Estimated by a model fitted to DFT

- cubic TiW(111) [bcc (111)] deposited on tetragonal WB(001): ML-estimated r²SCAN+rVV10 work of interfacial separation 4.65 J m-2
- tetragonal Ta2Ni(101) deposited on TiSi2(010) [Cmcm]: ML-estimated r²SCAN+rVV10 work of interfacial separation 4.73 J m-2
- Pm-3m Pd3Sn(100) on F-43m TiNiSn(100): ML-estimated r²SCAN+rVV10 (remark: this method failed a lab check: work of separation) work of interfacial separation 3.3 J m-2
- hexagonal Ti2AlC(0001) deposited on bct In(110): ML-estimated r²SCAN+rVV10 work of interfacial separation 2.96 J m-2
- rhombohedral CaCN2(01-12) deposited on tetragonal Ba2OTe(001): ML-estimated r²SCAN+rVV10 work of interfacial separation 0.37 J m-2
- tetragonal Cu2HgSiTe4(001) deposited on tetragonal FeGa3(001): ML-estimated r²SCAN+rVV10 work of interfacial separation 1.23 J m-2
- P63/mmc ScTe(10-13) on Fm-3m SrF2(111): ML-estimated r²SCAN+rVV10 (remark: this method failed a lab check: work of separation) work of interfacial separation 0.79 J m-2
- cubic BaMoO3(100) deposited on PbFCl-type NdSF(001): ML-estimated r²SCAN+rVV10 (remark: this method failed a lab check: work of separation) work of interfacial separation 1.62 J m-2
- orthorhombic LaRh(010) deposited on cubic SrHg(111): ML-estimated r²SCAN+rVV10 work of interfacial separation 1.3 J m-2
- tetragonal NbTe4(100) deposited on rhombohedral Ba2NF(01-12): ML-estimated r²SCAN+rVV10 (remark: this method failed a lab check: work of separation) work of interfacial separation 0.64 J m-2
- Be(0001) coating on VSi2(0001): ML-estimated r²SCAN+rVV10 (remark: this method has passed no lab check, and failed one on pairs that react) work of separation (WoS) 2.89 J m-2
- Al(001) coating on SnO2-terminated BaSnO3(001): ML-estimated r²SCAN+rVV10 (remark: this method failed a lab check: a work of adhesion's change between two substrates) work of separation (WoS) 1.95 J m-2
- orthorhombic PdSi(011) deposited on tetragonal CuAu(101): ML-estimated r²SCAN+rVV10 work of interfacial separation 2.42 J m-2
- Cmcm TiSi2(010) on P-3m1 CaZn2As2(0001): ML-estimated r²SCAN+rVV10 (remark: this method failed a lab check: work of separation) work of interfacial separation 2.05 J m-2
- AgMg(110) coating on Nb2O5(110): ML-estimated r²SCAN+rVV10 (remark: this method failed a lab check: a work of adhesion's change between two substrates) work of separation (WoS) 1.45 J m-2
- cubic LaSe(100) deposited on rhombohedral Ga2O3(10-11): ML-estimated r²SCAN+rVV10 (remark: this method failed a lab check: work of separation) work of interfacial separation 2.18 J m-2